Machine-learning estimates, not calculations

sapphire (Al2O3), Ca(Al)–In(Al) center
functional: ML-predicted HSE
E_bind (positive = bound) for Fermi energy at the conduction band edge: -0.46 eV

zinc oxide (ZnO), Cl(O)–Sc(Zn) center
functional: ML-HSE
E_bind (positive = bound) for Cl(O)^• + Sc(Zn)^• ⇌ (Cl(O)-Sc(Zn))^••: -0.75 eV

gallium phosphide (GaP), F(i)–Ni(i) center
functional: surrogate HSE
E_bind (positive = bound) for neutral defects: 1.02 eV

aluminum arsenide (AlAs), vacancy-mediated iodine diffusion on the arsenic sublattice, charge state -3
functional: ML-r²SCAN
migration barrier: 3.21 eV

3C-SiC, Ge(Si)–Ni(i) center
functional: ML-estimated HSE
remark: shallow levels aren't counted
double donor level (+2/+1) above E_v: 0.11 eV

beta-Ga2O3 [C2/m], Mo(Ga)–Zn(Ga) center
functional: estimated HSE
remark: shallow levels aren't counted
acceptor level (0/-1) above E_v: 3.6 eV

β-Si3N4 [P63/m], Br on N's site next to a vacancy of Si
functional: surrogate HSE
remark: shallow levels aren't counted
transition level (-3/-4) above E_v: 5.26 eV

cubic Sc2O3 [Ia-3], In on Sc's site next to interstitial Mn
functional: ML-predicted HSE
E_bind (positive = bound) for In(Sc)^× + Mn(i)^× ⇌ (In(Sc)-Mn(i))^×: 0.2 eV

rutile TiO2 [P42/mnm], In on Ti's site next to La on Ti's site
functional: ML-predicted HSE
remark: shallow levels aren't counted
donor level (+1/0) above E_v: 0.33 eV

hafnium zirconium oxide (HfZrO4) [Pc], Fe(Hf)–Sc(Hf) center, ordered alloy phase
functional: surrogate HSE
remark: shallow levels aren't counted
triple acceptor level (-2/-3) above E_v: 3.47 eV

ferroelectric orthorhombic HfO2, Al(Hf)–Cu(Hf) center
functional: ML-predicted HSE
remark: shallow levels aren't counted
transition level (-3/-4) above E_v: 3.09 eV

Ge, Mg(Ge)–Te(Ge) center
functional: ML-predicted HSE
E_bind (positive = bound) for neutral defects: 3.03 eV